Rough figures, taken from calculations and perturbed at random

Crystal & Symmetry & System & Functional & Remark & Result \\
\hline
4H-SiC & - & nearest-neighbor pair of a C atom at an interstitial site and P at a Si site & approximate HSE06 & - & binding energy for P_Si(+1) + C_i(0) → P_Si–C_i(+1) 0.49 eV \\
monoclinic ZrO2 & P21/c & substitutional Si on the Zr sublattice next to a Ti_Zr substitution & approximate HSE06 & some electrons of Si_Zr–Ti_Zr(-2) may be the host's own; some electrons of Si_Zr–Ti_Zr(-3) may be the host's own & location of ε(-2/-3) above the valence band edge 5.1 eV \\
monoclinic HfO2 & - & sulfur replacing an oxygen atom paired with yttrium substituting for hafnium & approximate HSE06 & the host may rearrange around S_O–Y_Hf(+5); S_O–Y_Hf(+5) may not be converged; a level of S_O–Y_Hf may be missing & transition level above valence band (+5/+3) 1.33 eV \\
Si & - & interstitial F with charge +1, diamond-cubic & approximate r2SCAN & At the lowest form or the saddle a carrier is only weakly bound, and spreads over much of the supercell & energy barrier for diffusion (excluding formation) (in all three dimensions) 1.32 eV \\
θ-Al2O3 & - & vacancy on the Al sublattice adjacent to a single N atom replacing O & approximate HSE06 & N_O–v_Al(+2) can rearrange into a lower defect; N_O–v_Al can rearrange into a lower defect & ε(+2/+1) − E_V 1.98 eV \\
wurtzite AlN & - & nearest-neighbour configuration of Ge on the Al sublattice and Hf at a site normally held by Al & approximate HSE06 & - & ε(-1/-2) above the valence band maximum 5.21 eV \\
3C-GaP & - & N at a P site & approximate HSE06 & at or just beyond a band edge in HSE06 & transition level above valence band (0/-1) 2.18 eV \\
beta-Ga2O3 & - & Zn-on-Ga substitution adjacent to the N-on-O substitution & approximate HSE06 & - & binding energy (positive if they attract) (N_O(0) + Zn_Ga(-1) → N_O–Zn_Ga(-1)) -0.08 eV \\